compound & functional & remark & Young's modulus of elasticity [GPa] \\
\hline
a-Zr$_{13.7}$Ta$_{8.9}$Nb$_{7.9}$O$_{69.5}$ & ML-r2SCAN+rVV10 & a learned potential made the glass & 104 \\
a-Mg$_{21.9}$B$_{17.9}$Al$_{10}$O$_{23.1}$N$_{27.1}$ & ML-r2SCAN+rVV10 & a learned potential made the glass & 126 \\
amorphous Ni50N44Zr6 & ML-r²SCAN & a learned potential made the glass; the modulus is about 15% above a fully relaxed glass's & 109 \\
amorphous tin-germanium-arsenic-phosphorus (13 at.% Sn, 75 at.% Ge, 6 at.% As and 6 at.% P) & ML-r2SCAN+rVV10 & a learned potential made the glass & 67 \\
amorphous tantalum-germanium-selenium (39 at.% Ta, 31 at.% Ge and 30 at.% Se) & ML-r2SCAN+rVV10 & a learned potential made the glass & 80 \\
a-Zn$_{27.3}$Bi$_{11.4}$Ga$_{6.8}$O$_{54.5}$ & ML-r2SCAN+rVV10 & a learned potential made the glass & 68 \\
iron-tantalum-boron metallic glass (77 at.% Fe, 9 at.% Ta and 14 at.% B) & ML-r²SCAN & a learned potential made the glass; the modulus is about 15% above a fully relaxed glass's & 161 \\
a-SiB$_{1.5}$ (density 2.421 g/cm³) & ML-r2SCAN+rVV10 & a learned potential made the glass & 190 \\